Hf2CaBa3O8 (P4mm) by ML-r2SCAN+U and HSE06 → unsigned hydrostatic piezo coefficient dh 2.45 pC/N
β-NaFeO2-type magnesium tin nitride by ML-r2SCAN → unsigned hydrostatic piezo coefficient dh 0.74 pC/N
V2CdRb2O6Br2 (Cm) by ML-r2SCAN → unsigned hydrostatic piezo coefficient dh 17.36 pC/N
TiAl2MgO6 (R3) by ML-r2SCAN → unsigned hydrostatic piezo coefficient dh 1.06 pC/N
ThTeS (P2_13) by ML-r2SCAN → unsigned hydrostatic piezo coefficient dh 0.16 pC/N
SnCo2Al9O13F9 (Pmm2) by ML-r2SCAN → unsigned hydrostatic piezo coefficient dh 0.40 pC/N
Ga4ScLiRb4Te8 (C2) by ML-r2SCAN+rVV10 and r2SCAN → unsigned hydrostatic piezo coefficient dh 1.16 pC/N
AlGaSeS (P3m1) by ML-r2SCAN+rVV10 and r2SCAN → unsigned hydrostatic piezo coefficient dh 2.03 pC/N
SbO(PO4) (P212121) by ML-r2SCAN → unsigned hydrostatic piezo coefficient dh 0.06 pC/N
CaCu2SiSe4 (I-42m) by ML-r2SCAN and PBEsol+U → unsigned hydrostatic piezo coefficient dh 0.00 pC/N
BaNdNiO2(BO3) (P4bm) by ML-r2SCAN and HSE06 → unsigned hydrostatic piezo coefficient dh 6.60 pC/N
BeGeN2 (Pna2_1) by ML-r2SCAN → unsigned hydrostatic piezo coefficient dh 0.17 pC/N
SbO(VO4) (P212121) by ML-r2SCAN → unsigned hydrostatic piezo coefficient dh 0.12 pC/N
Pb(OH)2 (P212121) by ML-r2SCAN → unsigned hydrostatic piezo coefficient dh 0.02 pC/N
TaPO4 (Pna2_1) by ML-r2SCAN → unsigned hydrostatic piezo coefficient dh 2.83 pC/N
BiAlPt2Hf2 (I-42d) by ML-r2SCAN → unsigned hydrostatic piezo coefficient dh 0.00 pC/N
MgCu2Se3 (Imm2) by ML-r2SCAN+rVV10 and r2SCAN → unsigned hydrostatic piezo coefficient dh 0.18 pC/N
Ca3BeSe4 (Pmn21) by ML-r2SCAN → unsigned hydrostatic piezo coefficient dh 4.25 pC/N
Hf2Ni2GaSb (I-42d) by ML-r2SCAN → unsigned hydrostatic piezo coefficient dh 0.00 pC/N
NiTiTaCl6 (P42nm) by ML-r2SCAN+U and HSE06 → unsigned hydrostatic piezo coefficient dh 0.34 pC/N
In4CaSe7 (C2) by ML-r2SCAN+rVV10 and r2SCAN → unsigned hydrostatic piezo coefficient dh 1.78 pC/N
BiAlPd2Hf2 (I-42d) by ML-r2SCAN → unsigned hydrostatic piezo coefficient dh 0.00 pC/N
Pb2TiO(SeO3)2BrP (P21) by ML-r2SCAN → unsigned hydrostatic piezo coefficient dh 14.20 pC/N
Pb2TiO7S2ClSb (P2_1) by ML-r2SCAN → unsigned hydrostatic piezo coefficient dh 16.29 pC/N